## Cs₃Ti₃Cu₆Au₁₁ (No. 12)
ML-DFT-PBEsol results
shear modulus: 18.8 GPa

## Be₈Zn₇Cu₂SiSe₁₁S₇ (No. 146), (21-31) slab, from the bulk band edges
ML-DFT-r2SCAN results
ionization energy: 5.54 eV

## MnCr₃O₆ (No. 4), V_Mn defect
ML-r2SCAN with HSE06 band edges results
remark: further charges may be stable
transition level above valence band (0/-1): 1.23 eV

## Ba₂ZnSi₂O₇ (No. 2)
ML-DFT-r2SCAN results
shear modulus: 34.4 GPa

## RhSbSe (P213), H on Se's site
ML-DFT-HSE06 results
remark: further charges may be stable
transition level above valence band (+1/0): 0.93 eV

## In₀.₆₂₅Al₀.₃₇₅As₀.₃₁₂₅P₀.₆₈₇₅/In₀.₁₈₇₅Al₀.₀₆₂₅Ga₀.₇₅As₀.₈₁₂₅P₀.₁₈₇₅ interface on a (001) GaAs substrate
ML-HSE06 with spin–orbit coupling results
remark: this method failed a lab check
hole barrier from the first layer into the second: -0.32 eV

## Pr₆ZnN₃ (No. 11)
ML-DFT-r2SCAN results
plasma frequency: 1.67 eV

## amorphous S₄₁As₂₃Ge₂₂Ga₁₄
an ML model of a learned potential results
density: 3.80 g/cm³

## AcBi₂O₄At (No. 123)
ML-DFT-r2SCAN results
static dielectric constant: 37.2

## BaSb2O6 (P42/mnm), Cl on O's site
ML-DFT-HSE06 results
remark: further charges may be stable
transition level above valence band (+1/0): 3.03 eV

## Au(001)/Y₂Si₂O₇(110) interface
ML-r2SCAN+rVV10 results
remark: this method failed a lab check
work of separation: 0.77 J/m²

## AgZn₃GaS₅ (No. 1)
ML-DFT-HSE06 results
estimated band gap: 2.89 eV

## monolayer PbI2 on Pd(100)
ML-r2SCAN+rVV10 results
unrelaxed work of separation: 1.61 J/m²

## LiZnI₃ (No. 2)
ML-r2SCAN+rVV10 results
mean electron effective mass: 0.73 m_e

## Zr₃O₃N₂ (No. 8), Nb_Zr defect
ML-DFT-HSE06 results
remark: further charges may be stable
transition level above valence band (+1/0): 3.11 eV

## C₂₆H₃₆N₂O₂ (No. 2)
ML-DFT-r2SCAN results
estimated band gap: 3.09 eV